Estimates for ideal, clean interfaces

{"formula": "R-3m Ti8C5(0001) on P63/mmc Ta2AlC(0001)", "xc": "estimated r2SCAN+rVV10", "work of separation [J/m²]": 6.31}
{"formula": "I4/mcm Ta₅Si₃ (110) grown on Im3̄ IrAs₃ (110)", "xc": "estimated r2SCAN+rVV10", "remark": "this method failed a lab check: work of separation", "work of separation [J/m²]": 3.82}
{"formula": "Cu (001) deposited on ThO₂ (111)", "xc": "estimated r2SCAN+rVV10", "remark": "this method failed a lab check: a work of adhesion's change between two substrates", "work of separation [J/m²]": 1}
{"formula": "I222 Ag₂BaSnSe₄ (010) grown on I222 Ag₂BaSnS₄ (010)", "xc": "estimated r2SCAN+rVV10", "work of separation [J/m²]": 0.85}
{"formula": "P3̄m1 Li₂CeP₂ (101̄1) grown on P3̄m1 La₂O₂S (011̄1)", "xc": "estimated r2SCAN+rVV10", "work of separation [J/m²]": 1.3}
{"formula": "Im-3m W(110) on Pnma SrSnO3(010)", "xc": "estimated r2SCAN+rVV10", "remark": "this method failed a lab check: work of separation", "work of separation [J/m²]": 3.01}
{"formula": "Pnnm Ti₂Se (100) grown on Fm3̄m Al (100)", "xc": "estimated r2SCAN+rVV10", "work of separation [J/m²]": 2.57}
{"formula": "Pm3̄m FeCo (110) grown on P4mm BaTiO₃ (100)", "xc": "estimated r2SCAN+rVV10", "remark": "this method failed a lab check: work of separation", "work of separation [J/m²]": 1.75}
{"formula": "P-3m1 MgCl2(0001) on Cmm2 V2MoO8(010)", "xc": "estimated r2SCAN+rVV10", "work of separation [J/m²]": 0.18}
{"formula": "Cmcm TaB (001) grown on Pnma SrZnO₂ (001)", "xc": "estimated r2SCAN+rVV10", "remark": "this method failed a lab check: work of separation", "work of separation [J/m²]": 2.69}
{"formula": "Pb (111) deposited on Mo-terminated SrMoO₃ (001)", "xc": "estimated r2SCAN+rVV10", "remark": "this method has passed no lab check, and failed one on pairs that react", "work of separation [J/m²]": 0.98}
{"formula": "Fm-3m Co2FeSi(100) on Pm-3m PrMg(110)", "xc": "estimated r2SCAN+rVV10", "work of separation [J/m²]": 2.92}
{"formula": "Pnma YCrO₃ (100) grown on Fdd2 Au₂O₃ (010)", "xc": "estimated r2SCAN+rVV10", "work of separation [J/m²]": 2.61}
{"formula": "I4̄ Ti₃Ge (110) grown on Pm3̄m TmAu (100)", "xc": "estimated r2SCAN+rVV10", "work of separation [J/m²]": 2.99}
{"formula": "CoAl(110) on B-ended VB2(0001) (aluminium diboride structure)", "xc": "estimated r2SCAN+rVV10", "remark": "this method has passed no lab check, and failed one on pairs that react", "work of separation [J/m²]": 4.07}
{"formula": "P4₂/mnm CrO₂ (110) grown on P3̄m1 Ag₂F (011̄1)", "xc": "estimated r2SCAN+rVV10", "work of separation [J/m²]": 1.88}